Estimated by a model fitted to DFT

compound, functional, remark, work of separation W_sep [J/m2]
CsS(010) covered by titanium aluminum carbide 312 (0001), surrogate r2SCAN+rVV10, this method failed a lab check: work of separation, 1.71
FeNi(001) covered by Pt2Ge3(100), surrogate r2SCAN+rVV10, -, 3.08
platinum manganese (001) covered by zirconium(0001), surrogate r2SCAN+rVV10, -, 4.16
MnIr(112) covered by cubic lanthanum(100), surrogate r2SCAN+rVV10, -, 3.25
FeAl6(100) covered by SrGa4(103), surrogate r2SCAN+rVV10, -, 1.51
Fm-3m Pt(100) on I4/mmm NbPd3(001), surrogate r2SCAN+rVV10, -, 6.7
Pbcn Mo2C(101) on I41/amd ScVO4(100), surrogate r2SCAN+rVV10, this method failed a lab check: work of separation, 2
Pm-3m RuAl(100) on P21/c ZrO2(110), surrogate r2SCAN+rVV10, this method failed a lab check: work of separation, 2.03
beryllium(0001)/M′-fergusonite-type yttrium tantalate (−111) stack, surrogate r2SCAN+rVV10, this method failed a lab check: a work of adhesion's change between two substrates, 0.94
P4/mmm NbRu(101) on P63/mmc Mg(10-10), surrogate r2SCAN+rVV10, -, 2.73
R-3m PtCoO2(0001) on I41md NbP(103), surrogate r2SCAN+rVV10, -, 5.08
RbHoSe2(10-14) covered by MgAg(110), surrogate r2SCAN+rVV10, this method failed a lab check: work of separation, 0.81
Pnnm CrB4(100) on Pnma TaVO5(100), surrogate r2SCAN+rVV10, this method failed a lab check: work of separation, 2.13
Imma Zn2SnO4(001) [spinel (100)] on I-4 Cu2ZnGeTe4(100), surrogate r2SCAN+rVV10, -, 0.52
KYS2(0001) covered by scandium monotelluride (10-10), surrogate r2SCAN+rVV10, this method failed a lab check: work of separation, 0.18
gallium(100) covered by nickel monoboride (111), surrogate r2SCAN+rVV10, -, 1.7